{"formula": "Na(110) on KCl(110) (rock salt structure)", "xc": "ML-r2SCAN+rVV10 with HSE06 band edges", "φBn [eV]": 1.21}
{"formula": "CoAl (110) on top of GaN (11−20) (wurtzite structure)", "xc": "ML-r2SCAN+rVV10 with HSE06 band edges", "φBn [eV]": 1.21}
{"formula": "Sc(0001) on LaScO3(010) (orthorhombic perovskite structure)", "xc": "ML-r2SCAN+rVV10 with HSE06 band edges", "φBn [eV]": 1.55}
{"formula": "Ir(001) on ZnTiO3(10−14) (ilmenite structure)", "xc": "ML-r2SCAN+rVV10 with HSE06 band edges", "φBn [eV]": 1.84}
{"formula": "Na (110) on top of SnO2-terminated BaSnO3 (001) (cubic perovskite structure)", "xc": "ML-r2SCAN+rVV10 with HSE06 band edges", "φBn [eV]": -0.74}
{"formula": "Sb (0001) on top of Hf-terminated SrHfO3 (010) (orthorhombic perovskite structure)", "xc": "ML-r2SCAN+rVV10 with HSE06 band edges", "φBn [eV]": 3.36}
{"formula": "Cd (0001) on top of ZrO2 (101) (tetragonal zirconia structure)", "xc": "ML-r2SCAN+rVV10 with HSE06 band edges", "φBn [eV]": 1.18}
{"formula": "CuAu (101) on top of ScN (001) (rock salt structure)", "xc": "ML-r2SCAN+rVV10 with HSE06 band edges", "φBn [eV]": 0.00}